Surrogate-model predictions

rutile SnO2, Sb_Sn-W_Sn complex | ML-predicted HSE06 | defect-pair binding energy for Sb_Sn(+1) + W_Sn(+2) → Sb_Sn–W_Sn(+3) -0.67 eV
diamond cubic Si, complex of O at a site normally held by Si and an interstitial H atom at nearest-neighbour separation | ML-HSE06 | pair binding energy for a Fermi level at mid-gap 2.09 eV
hexagonal La2O3, C atom occupying a La site next to Cd in place of one La atom | ML-HSE06 | binding energy of the pair in charge state -4 0.26 eV
wurtzite ZnO, first-neighbour pair formed by the Y-on-Zn substitution and substitutional In on the Zn site | ML-estimated HSE06 | energy gain upon In_Zn(+1) + Y_Zn(+1) → In_Zn–Y_Zn(+2) -0.46 eV